Q: What does ML-r²SCAN give for a (110) slab of Ba2Ga2GeS3 (I-42d)?
A: The r2SCAN-calculated fluorine adsorption energy ΔE_F is -1.46 eV.

Q: What does an ML model of the study of adsorption in HSE06 (starting from r2SCAN's structures) give for a (013) slab of CaLa6Zn3Si5 (Amm2)?
A: The ΔE_ads(CO) at the HSE06 level is -1.81 eV.

Task: estimate the ML model of the study of adsorption in HSE06+D4 (starting from r2SCAN+rVV10's structures) result for a (11-20) slab of LiPtH (P-6m2).
Answer: energy of adsorption of hydrogen from D4-corrected HSE06 -0.61 eV

Task: estimate the ML-r²SCAN result for the (110) surface of PPd2Al (Fm-3m).
Answer: energy of adsorption of CO (r²SCAN meta-GGA) -0.85 eV

Task: estimate the ML model of the study of adsorption in HSE06+D4 (starting from r2SCAN's structures) result for the (130) surface of Hf6MnN4 (Cmcm).
Answer: ΔE_ads(CO) at the HSE06-D4 level -3.09 eV

Task: estimate the ML model of the study of adsorption in HSE06+D4 (starting from r2SCAN's structures) result for a (112) slab of HfNbB4 (Immm).
Answer: energy of adsorption of oxygen from D4-corrected HSE06 -1.56 eV

Q: What does an ML model of the study of adsorption in HSE06+D4 (starting from r2SCAN's structures) give for a (100) slab of Ti2Ga3Al (Cmmm)?
A: The energy of adsorption of hydrogen from D4-corrected HSE06 is -0.45 eV.

Q: What does ML-r²SCAN give for a (100) slab of Ba6Pd (Pnma)?
A: The r2SCAN-calculated hydrogen adsorption energy ΔE_H is -0.76 eV.